Surrogate-model predictions

When a Zn(0001) coating on TiO$_{2}$(101) (rutile type) is calculated with ML-predicted r2SCAN+rVV10 (remark: this method failed a lab check: a work of adhesion's change between two substrates), the separation work is 0.7 J m⁻².